TiGe2O6 (C2/c), interstitial Sr; an ML model of the study of a defect (r²SCAN, against HSE06's band edges) (remark: further charges may be stable); defect's formation energy in mid-gap, under the growth that favours it 0.1 eV
CsScMo2O8 (P-3m1), F on O's site, in the growth that favours it most; ML-r²SCAN with HSE06 band edges (remark: further charges may be stable); formation energy with Fermi level in mid gap 0.1 eV
Cd2Zn3Mg3Se4S4 (R3m, rhombohedral), W at the Zn position; an ML model of the study of a defect (r²SCAN, against HSE06's band edges) (remark: further charges may be stable); defect's formation energy in mid-gap, under the growth that favours it 2.9 eV
LiCuIn2Te4 (lithium copper indium telluride) (I-42m, tetragonal), Cu-on-Li antisite defect, Δμ at the growth limit of lowest defect ΔH_f; ML-r²SCAN with HSE06 band edges (remark: further charges may be stable); formation energy with Fermi level in mid gap 0.0 eV